Rough figures, taken from calculations and perturbed at random.

[approximate r²SCAN+rVV10] The unrelaxed W_sep for PbI2 monolayer supported on TiS2 is 0.0 J/m2.
Approximate hybrid DFT (HSE06) transition level ε(−/2−) measured down from the CBM for the Cl-Ca pair (Cl(O)–Ca(Zr)) in baddeleyite (ZrO2): about 0.29 eV.
Property: E(d = 5.67 Å) − E(nearest pair) for q = -2 (lowest found); system: the Si-C pair (Si(As)–C(As)) in GaAs; approximate DFT (r2SCAN) value: -0.28 eV.
Here the valence-band offset (first layer minus the second layer) for CdTe/Zn0.3125Cd0.125Mg0.5625Te on CdTe(001) is given by approximate HSE06 + SOC as about 0.27 eV.
The approximate r²SCAN+rVV10 with HSE06 band edges value of the conduction-band offset (top layer minus the bottom layer) for a Sb2Te3/BiBrTe van der Waals heterostructure is about 0.2 eV.
Property: transition level ε(+/0) measured from the VBM; system: the Al-Al pair (Al(Si)–Al(Si)) in Si2N2O (Cmc21, no. 36); approximate PBE0 value: about 0.4 eV.
[approximate r²SCAN with HSE06 band edges] The φBp for the AlN(0001)–LaH2 interface (remark: this method failed its lab check) is 4.51 eV.
Q: What is the approximate r²SCAN+rVV10 work of separation for NiGa2S4 (2L) (remark: this method failed a lab check: work of separation)? A: about 0.04 J/m2.
For reference, the approximate DFT (r2SCAN) E(solute at interface) − E(solute in bulk GaAs) for interfacial Zn occupying Al or Ga lattice sites in the Al0.25Ga0.75As/GaAs(001) heterostructure (at a coverage of 1.56 × 10¹⁴ atoms cm⁻²) is about 0.0 eV.
Based on approximate DFT (r2SCAN), the rigid work of separation for the crystalline Ta3VN4/a-ZrO2 interface, with 4.5 O/nm² at the interface (remark: a learned potential made the glass) is estimated at 5.1 J/m2.
With approximate r²SCAN+rVV10 with HSE06 band edges, the conduction-band offset (film minus the substrate) for P42/mnm SnO2(110) on P-421m BaTe3(100) is -0.49 eV.
For the valence-band offset (first layer minus the second layer) of AlAs0.5Sb0.5/Al0.25Ga0.75As0.25Sb0.75 on InP(001), approximate HSE06 + SOC yields about -0.57 eV.
Note on the Hf-As pair (Hf(Si)–As(Si)) in alpha-quartz SiO2 (P3221, no. 154) (remark: As_Si–Hf_Si(-1) has rearranged away from the named sites; the host may rearrange around As_Si–Hf_Si(-1)): transition level ε(+/−) measured down from the CBM with approximate hybrid DFT (HSE06) is about 3.50 eV.
Using approximate DFT (r2SCAN), we find that the E(solute at interface) − E(solute in bulk Si0.5Ge0.5) for an interfacial S_Ge or S_Si defect in the Si0.5Ge0.5/Si(001) heterostructure (at a coverage of 1.69 × 10¹⁴ atoms cm⁻²) (remark: the alloy is an ordered stand-in) is -0.03 eV.
With approximate DFT (r2SCAN), the upper-bound migration energy Em parallel to the (0 1 0) plane for P migration by the interstitial mechanism in HfZrO4 (Pc, ordered ferroelectric, charge +5) (remark: r2SCAN's barrier changed by -0.33 eV from the smaller supercell to the larger, so it may not be converged in the cell's size) is 2.69 eV.
